These calculated values have been blurred a little, so none is exact.

The entry for substitutional Cd on the Ga or In site at the In$_{0.25}$Ga$_{0.75}$N/GaN(0001) heterointerface (impurity sheet density 2.85×10¹⁴ cm⁻²) (remark: a nearly equal site gives another shift) records the approximate r²SCAN energy for Ga-site substitution in the second In$_{0.25}$Ga$_{0.75}$N atomic layer with respect to the main interfacial site as 0.20 eV.
In this work, the relative energy for Ga-site substitution in the 5th GaN atomic layer (main interface site taken as zero) for substitutional Be on the Al or Ga site at the Al$_{0.25}$Ga$_{0.75}$N/GaN(0001) heterointerface (impurity sheet density 2.85×10¹⁴ cm⁻²) at the approximate r²SCAN level is about 0.0 eV.
The approximate r²SCAN result for the energy on the Ge site in the first atomic layer of Si$_{0.5}$Ge$_{0.5}$ relative to the main interface site of Tl in place of Ge or Si at the interface of Si0.5Ge0.5 on Si(110) (1.19×10¹⁴ per cm²) (remark: the alloy is an ordered stand-in) is about 0.01 eV.
The approximate r²SCAN number for the energy on the Si site in the first atomic layer of Si$_{0.5}$Ge$_{0.5}$ relative to the main interface site of thallium substituted for germanium or silicon at the interface of Si$_{0.5}$Ge$_{0.5}$ grown on Si(111) (impurity sheet density 1.95×10¹⁴ cm⁻²) (remark: the alloy is an ordered stand-in) is about 0.00 eV.
Turning to InAs on (001) GaSb with Sc substitution for Ga at the interface (impurity sheet density 1.33×10¹⁴ cm⁻²), the approximate HSE relative energy for Ga-site substitution in the fourth GaSb atomic layer (main interface site = 0) amounts to 0.07 eV.
With the approximate r²SCAN functional, the energy for In-site substitution in the second In$_{0.25}$Ga$_{0.75}$N atomic layer with respect to the main interfacial site for substitutional Mn on the Ga or In site at the In$_{0.25}$Ga$_{0.75}$N/GaN(0001) heterointerface (impurity sheet density 2.85×10¹⁴ cm⁻²) (remark: a nearly equal site gives another shift) works out to about 0.1 eV.
For the GaAs/Ge(001) interface containing Na interstitials (impurity sheet density 1.55×10¹⁴ cm⁻²), the energy change on moving from the main interface site to an interstitial site in the bulk of germanium expected from approximate r²SCAN is about 0.1 eV.
Within the approximate r²SCAN approximation, the energy with respect to the main interfacial site when replacing Ge in the germanium interior for substitutional As on Ge or Si sites at the Si$_{0.5}$Ge$_{0.5}$/Ge(001) interface (impurity sheet density 1.55×10¹⁴ cm⁻²) (remark: the alloy is an ordered stand-in) takes the value about 0.2 eV.
Within the approximate r²SCAN approximation, the energy on the substitutional site in the fourth atomic layer of Ge relative to the main interface site for zinc occupying the germanium site at the interface of GaAs grown on (110)-oriented germanium (impurity sheet density 1.46×10¹⁴ cm⁻²) takes the value about 0.19 eV.
The approximate HSE functional places the energy change on moving the impurity from the main interface site to the Si site in the bulk of Si$_{0.5}$Ge$_{0.5}$ for aluminum substituted for germanium or silicon at the interface of Si$_{0.5}$Ge$_{0.5}$ grown on Si(110) (impurity sheet density 1.19×10¹⁴ cm⁻²) (remark: the alloy is an ordered stand-in) at about -0.04 eV.
For an interstitial fluorine atom at the interface of AlAs grown on (001)-oriented GaAs (impurity sheet density 1.56×10¹⁴ cm⁻²), the relative energy of an interstitial in the bulk of AlAs (main interface site as zero) expected from approximate HSE is about 0.1 eV.
When substitutional Mn on the Al or In site at the In$_{0.5}$Al$_{0.5}$As/InP(001) heterointerface (impurity sheet density 1.43×10¹⁴ cm⁻²) is treated with approximate r²SCAN, the energy of the impurity replacing In in the third atomic layer of InP with respect to the main interface site is about 0.0 eV.
